Surrogate-model predictions for materials that may not exist (not first-principles results):

Q: What does ML-r2SCAN with HSE06 band edges give for the O_i defect in BONH2 (P1) (in the growth regime where the defect forms most readily) (remark: further charges may be stable)?
A: The defect formation energy E^f for a mid-gap Fermi level is 2.95 eV.

Task: estimate the ML-r2SCAN+rVV10 with HSE06 band edges result for the F_Se defect in CdAlAsSe (R3m) (in the growth regime where the defect forms most readily) (remark: further charges may be stable).
Answer: defect formation energy E^f for a mid-gap Fermi level 1.39 eV

Q: What does ML-r2SCAN with HSE06 band edges give for the V_Sc defect in Lu15ScO24 (C2) (in the growth regime where the defect forms most readily) (remark: further charges may be stable)?
A: The defect formation energy E^f for a mid-gap Fermi level is 2.56 eV.

Task: estimate the ML model of the study of a defect (r2SCAN, against HSE06's band edges) result for the Ti_Ta defect in Cu3TaSe2S2 (Pmn21) (remark: further charges may be stable).
Answer: ΔEf of the defect at midgap under optimal growth conditions for its formation -0.18 eV

Task: estimate the ML-r2SCAN+rVV10 with HSE06 band edges result for the F_Se defect in lead diselenide (PbSe2) (Pa-3) (in the growth regime where the defect forms most readily) (remark: further charges may be stable).
Answer: defect formation energy E^f for a mid-gap Fermi level -0.13 eV

Q: What does ML-r2SCAN with HSE06 band edges give for As on N's site in ScAl7N8 (Cm) (in the growth that favours it most) (remark: further charges may be stable)?
A: The defect formation energy E^f for a mid-gap Fermi level is 2.71 eV.

Task: estimate the ML model of the study of a defect (r2SCAN, against HSE06's band edges) result for the V_Te defect in AgCd2AlTe4 (I-42m) (remark: further charges may be stable).
Answer: ΔEf of the defect at midgap under optimal growth conditions for its formation 2.34 eV

Task: estimate the ML model of the study of a defect (r2SCAN, against HSE06's band edges) result for a substitutional vanadium impurity at the Zr site in orthorhombic lead(II) zirconate (remark: further charges may be stable).
Answer: ΔEf of the defect at midgap under optimal growth conditions for its formation 0.57 eV

Task: estimate the ML model of the study of a defect (r2SCAN, against HSE06's band edges) result for the Ga_Si defect in carborundum (SiC) (P63mc) (remark: further charges may be stable).
Answer: ΔEf of the defect at midgap under optimal growth conditions for its formation 1.18 eV

Task: estimate the ML model of the study of a defect (r2SCAN+rVV10, against HSE06's band edges, with one trapped carrier's self-interaction removed) result for the Sb_Te defect in ordered CdTe0.75Se0.25 (P-43m) (remark: further charges may be stable).
Answer: ΔEf of the defect at midgap under optimal growth conditions for its formation 0.78 eV

Task: estimate the ML-r2SCAN with HSE06 band edges result for the F_O defect in LaYMgO4 (P21/c) (in the growth regime where the defect forms most readily) (remark: further charges may be stable).
Answer: defect formation energy E^f for a mid-gap Fermi level -1.05 eV

Q: What does ML-r2SCAN+rVV10 with HSE06 band edges give for the B_i defect in ordered Cd0.5Zn0.5Se (Pmn21) (in the growth regime where the defect forms most readily) (remark: further charges may be stable)?
A: The defect formation energy E^f for a mid-gap Fermi level is 3.52 eV.

Q: What does ML-r2SCAN with HSE06 band edges give for the La_Ca defect in calcium gallium sulfide (CaGa2S4) (Fddd) (in the growth regime where the defect forms most readily) (remark: further charges may be stable)?
A: The defect formation energy E^f for a mid-gap Fermi level is -0.11 eV.

Q: What does an ML model of the study of a defect (r2SCAN+rVV10, against HSE06's band edges) give for the Be_Zr defect in ZrSnO3 (R-3) (remark: further charges may be stable)?
A: The ΔEf of the defect at midgap under optimal growth conditions for its formation is 1.08 eV.

Task: estimate the ML-r2SCAN with HSE06 band edges result for the Al_Si defect in Zr3SiO8 (I-42m) (in the growth regime where the defect forms most readily) (remark: further charges may be stable).
Answer: defect formation energy E^f for a mid-gap Fermi level -0.30 eV

Task: estimate the ML-r2SCAN with HSE06 band edges result for P on S's site in BaCu6Ge2S8 (Pbcm) (in the growth that favours it most) (remark: further charges may be stable).
Answer: defect formation energy E^f for a mid-gap Fermi level 0.82 eV

Task: estimate the ML-r2SCAN with HSE06 band edges result for the As_Se defect in PtGeSe (Pca21) (in the growth regime where the defect forms most readily) (remark: further charges may be stable).
Answer: defect formation energy E^f for a mid-gap Fermi level 0.49 eV

Q: What does ML-r2SCAN+rVV10 with HSE06 band edges give for the H_i defect in AsS2 (P21) (in the growth regime where the defect forms most readily) (remark: further charges may be stable)?
A: The defect formation energy E^f for a mid-gap Fermi level is 1.26 eV.

Q: What does an ML model of the study of a defect (r2SCAN, against HSE06's band edges) give for Bi on P's site in ZnP2 (P21/c) (remark: further charges may be stable)?
A: The ΔEf of the defect at midgap under optimal growth conditions for its formation is 0.96 eV.

Q: What does ML-r2SCAN with HSE06 band edges give for the Se_Zn defect in Zn3Al2Se6 (R3) (in the growth regime where the defect forms most readily) (remark: further charges may be stable)?
A: The defect formation energy E^f for a mid-gap Fermi level is 1.40 eV.

Task: estimate the ML model of the study of a defect (r2SCAN, against HSE06's band edges) result for the H_i defect in orthorhombic perovskite barium metatitanate (remark: further charges may be stable).
Answer: ΔEf of the defect at midgap under optimal growth conditions for its formation 0.50 eV

Task: estimate the ML-r2SCAN+rVV10 with HSE06 band edges result for the Au_i defect in AgCdAlTe3 (Cm) (in the growth regime where the defect forms most readily) (remark: further charges may be stable).
Answer: defect formation energy E^f for a mid-gap Fermi level 1.26 eV

Task: estimate the ML-r2SCAN with HSE06 band edges result for the V_Al defect in ordered Ga0.75Al0.25P (P-43m) (in the growth regime where the defect forms most readily) (remark: further charges may be stable).
Answer: defect formation energy E^f for a mid-gap Fermi level 3.33 eV

Q: What does ML-r2SCAN with HSE06 band edges give for the O_i defect in ordered BaSrMg0.5Hg0.5IrO6 (P-1) (in the growth regime where the defect forms most readily) (remark: further charges may be stable)?
A: The defect formation energy E^f for a mid-gap Fermi level is 2.33 eV.